Task: estimate the ML-r2SCAN meta-GGA result for tetragonal ZrAl₂Zn₂W₆ (space group P4mm, tetragonal).
Answer: interband imaginary permittivity ε″ at 5 eV 14.2

Task: estimate the ML-r2SCAN meta-GGA result for tetragonal BaAuRu₂Ge₂ (space group P4mm, tetragonal).
Answer: C33 65 GPa

Task: estimate the ML-r2SCAN+rVV10 result for a-Hf-Ta-Zr-O (cation ratio Hf:Ta:Zr = 73:21:6) (remark: a learned potential made the glass).
Answer: mean coordination of the cations 6.36

Task: estimate the ML-r2SCAN meta-GGA result for tetragonal La₅GaAs₂ (space group I4/mcm, tetragonal).
Answer: interband imaginary permittivity ε″ at 1 eV 33.5

Q: What does ML-r2SCAN meta-GGA give for monoclinic CaGe(AsO₄)₂ (space group C2/m, monoclinic)?
A: The C12 is 53 GPa.

Q: What does ML-r2SCAN meta-GGA give for tetragonal SrCa₂Si₂N₂ (space group I4mm, tetragonal)?
A: The solar absorptance of an opaque sample is 63.9 %.

Q: What does ML-r2SCAN meta-GGA give for triclinic Zr₇Sc₆As₆SeN₃ (space group P1, triclinic)?
A: The interband imaginary permittivity ε″ at 5 eV is 9.5.

Task: estimate the ML-r2SCAN meta-GGA result for orthorhombic CaNb (space group Cmcm, orthorhombic).
Answer: reflectivity for light of wavelength 550 nm 55.5 %

Task: estimate the ML-r2SCAN+rVV10 and r2SCAN result for Ba2Al2C2S3O4 (space group C2/m).
Answer: hole polaron effective mass 7.7 m0

Q: What does ML-r2SCAN+U shifted to the HSE06 gap give for rhombohedral Tl₂CuGeO₆ (space group R3, rhombohedral)?
A: The direct optical absorption onset E_onset at 1 μm⁻¹ is 1.73 eV.

Task: estimate the ML-r2SCAN+U and HSE06 result for monoclinic Zn₂NiGeO₆ (space group C2/c, monoclinic).
Answer: highest longitudinal-optic (LO) polar mode frequency 756 cm-1

Q: What does ML-HSE06 hybrid DFT give for C(As) in tetragonal ordered In₀.₅Al₀.₅As (space group I4̄2d, tetragonal) (remark: further charges may be stable)?
A: The (0/1-) thermodynamic transition level below the conduction band edge is 1.60 eV.

Q: What does ML-r2SCAN meta-GGA give for monoclinic BaCaMoWO₈ (space group P2₁, monoclinic)?
A: The Pugh's ductility index (B/G) is 2.10.

Q: What does ML-r2SCAN meta-GGA give for triclinic Sc₂ZnRu₃ (space group P1̄, triclinic)?
A: The bulk resistivity times mean free path along the axis where the product is largest is 25.0 ×10⁻¹⁶ Ω m².

Task: estimate the ML-r2SCAN meta-GGA result for rhombohedral SrPdCuNb (space group R3m, rhombohedral).
Answer: mean sound velocity vm 2.34 km s⁻¹

Task: estimate the ML-GW (G₀W₀@r2SCAN) result for tetragonal LiCrTiO₄ (space group P4₃22, tetragonal).
Answer: estimated lowest direct bandgap including spin-orbit interaction 3.68 eV